# Properties predicted by machine learning for possibly hypothetical materials

| crystal | space group | theory | predicted Eg [eV] |
|---|---|---|---|
| KTh12MnBr15F15 | P-3m1 | ML-r2SCAN+rVV10 | 0.00 |